Estimates for ideal, clean interfaces

## P4/mmm CuAu(001) on I4/mmm HfH2(101)
ML-r²SCAN+rVV10 results
work of separation per unit area: 2.92 J m-2

## tetragonal Pt$_{2}$Si(101)/orthorhombic LaOS(111) interface
ML-r²SCAN+rVV10 results
remark: this method failed a lab check: work of separation
work of separation per unit area: 1.02 J m-2

## I4/mmm Ba2ZnN2(001) on I-42d MgGeAs2(001)
ML-r²SCAN+rVV10 results
work of separation per unit area: 1.68 J m-2

## tetragonal V$_{3}$B$_{2}$(201)/hexagonal Zr$_{5}$Si$_{3}$(10$\bar{1}$0) interface
ML-r²SCAN+rVV10 results
work of separation per unit area: 4.58 J m-2

## cubic TbMg(111)/hexagonal CrSb(0001) interface
ML-r²SCAN+rVV10 results
work of separation per unit area: 2.37 J m-2

## tetragonal Pd$_{4}$S(001)/cubic Pd(100) interface
ML-r²SCAN+rVV10 results
work of separation per unit area: 3.24 J m-2

## tetragonal V$_{5}$Si$_{3}$(100)/tetragonal BaHI(001) interface
ML-r²SCAN+rVV10 results
remark: this method failed a lab check: work of separation
work of separation per unit area: 0.97 J m-2

## cubic ScS(100)/tetragonal Fe$_{2}$B(001) interface
ML-r²SCAN+rVV10 results
work of separation per unit area: 2.77 J m-2